Estimates, from a fitted model

# ML-estimated bandgap [eV]; ML-estimated enthalpy of formation [eV/atom]; ML-estimated highest phonon frequency [cm⁻¹]; ML-estimated coefficient of linear thermal expansion [ppm/K]; ML-estimated total thermal conductivity [W/(cm K)]
Dy0.15Nd2.85WCl3O6 = 3.54 -3.08 762 12.2 0.014
Cd3Bi2(OCl4)2 = 3.50 -1.26 487 21.2 0.0058
La3NiSeBr6 = 1.86 -2.04 229 19.4 0.0072
K0.06Ni0.94O = 3.70 -1.28 480 11.7 0.16
CsZn4In5S12 = 2.79 -0.90 391 11.6 0.016
CdO0.9F0.1 = 2.72 -1.36 403 13.6 0.043
Yb2GdO4Br = 3.42 -3.50 602 10.2 0.032
As1.92Sb0.08S3 = 2.41 -0.18 402 26.2 0.014
NaAl0.1Ga0.9Cr2O8 = 2.25 -1.88 974 16.6 0.032
Li2SiPbS4 = 2.65 -1.06 543 15.4 0.013
SrHg2CdTe4 = 0.95 -0.65 162 16.8 0.0036
NaSmTe2 = 2.01 -1.51 153 19.4 0.016
Fe2AgS2Cl = 1.29 -0.59 392 15.0 0.017
FeMoSeO6 [P21212, no. 18] = 2.53 -1.52 996 13.9 0.023
Na3CrCl0.7I5.3 = 1.48 -1.16 264 31.8 0.0057
BSb0.9P0.1 [F-43m, no. 216] = 1.45 0.09 708 4.5 1.1
KGeAs = 0.88 -0.41 265 19.5 0.022
BiOBr0.63Cl0.37 [P4/nmm] = 2.82 -1.28 507 20.4 0.010
LiGa0.85Si2Bi0.15Se6 = 2.34 -0.74 525 11.7 0.011
Nb2CuS6 [C2/m, no. 12] = 0.82 -0.90 443 11.8 0.045
CoBiSO = 0.82 -0.77 565 13.2 0.042
Ag3SeCl [Pm-3m, no. 221] = 0.99 -0.30 225 21.5 0.0035
K2Ta4O11 [R-3c, no. 167] = 3.95 -2.99 961 7.3 0.026
AsS0.98Se0.02 = 2.28 -0.17 380 31.6 0.015
Ga0.75Al0.25Fe2O3 = 1.74 -1.81 659 9.5 0.049
AsRhSe = 1.03 -0.67 295 8.3 0.10
Se(BiS2)2 = 0.97 -0.28 410 14.8 0.009
Li3PSe4 = 2.52 -0.89 484 20.4 0.018
Ba2O6VYb = 3.46 -3.34 800 8.6 0.028
La5P2S9Cl3 = 3.15 -1.91 476 13.7 0.012
Eu0.95Ba0.05GdAgS3 [Pnma, no. 62] = 1.94 -1.84 278 13.0 0.010
SrLaCuS3 = 2.44 -1.95 289 13.9 0.013